Estimates, from a fitted model

For each compound: ML-estimated specific electrical resistance [μΩ cm]; ML-estimated coefficient of linear thermal expansion [10⁻⁶/K]; ML-estimated enthalpy of formation ΔH_f [eV per atom]; ML-estimated bulk modulus B [GPa]
Ag2Pb0.9034Sn0.0476 is 29.9 23.9 0.04 69
Ga2Yb5BaSb9 is 149 15.3 -0.9 59
Ni2InMn4Ge4 is 135 15.2 -0.24 94
CrNi0.5Cu0.5Si is 138 12.2 -0.31 153
Pd1.2Au2.8 is 3.80 13.2 -0.08 175
Ta0.8V0.2 is 27.6 7.2 -0.01 184
CoSrAsO is 198 14.4 -1.6 82
CaDy3As6Rh6 is 84 12.9 -1.0 123
SrPd2As1.8Ge0.2 is 29.0 18.9 -0.79 88
Ce3InC0.934N0.023As0.002 is 162 9.8 -0.54 58
PtAl3Gd is 46.7 11.4 -0.9 105
YbAl3Pt is 41.9 12.3 -0.9 102
TbGa4Co (Cmcm) is 29.7 14.3 -0.51 98
CaFe2As1.98P0.02 is 287 16.8 -0.59 63
CMn2PY is 206 11.3 -0.74 117
W2PtTl2Bi3 is 255 13.1 0.12 72